{"compound": "spinel O₄Sc₂Zn", "system": "zirconium-for-scandium substitution, growth conditions most conducive to defect formation", "method": "ML-r2SCAN with HSE06 band edges", "remark": "further charges may be stable", "formation energy ΔEf with the Fermi level at the center of the bandgap [eV]": -0.59}
{"compound": "As₂GdRb₃S₈", "space_group": "No. 43", "method": "ML-r2SCAN+rVV10", "electron effective mass [m_0]": 1.46}
{"compound": "amorphous W59Y41 oxynitride with 70% N", "method": "ML-r2SCAN+rVV10", "remark": "a learned potential made the glass", "ΔE_form [eV atom⁻¹]": -1.72}
{"compound": "Nb₂Se₃ on top of AlN(0001̄)", "method": "ML-r2SCAN with HSE06 band edges", "remark": "this method failed a lab check", "n-type barrier height [eV]": 3.24}
{"compound": "Mn₂Si₃", "space_group": "No. 60", "method": "ML-r2SCAN meta-GGA", "static dielectric constant κ": 50.4}
{"compound": "amorphous Si76Mo24 oxide", "method": "ML-r2SCAN+rVV10", "remark": "a learned potential made the glass", "mass density ρm [g cm⁻³]": 2.87}
{"compound": "Re(101̄0)/single-layer ZrSe₂ contact", "method": "ML-r2SCAN+rVV10", "energy per unit area to separate the interface into unrelaxed slabs [J/m²]": 1.93}
{"compound": "Ga₂InO₆Sc(101̄0)", "space_group": "No. 164", "method": "ML-RPBE", "OH adsorption energy (RPBE) [eV]": 1.25}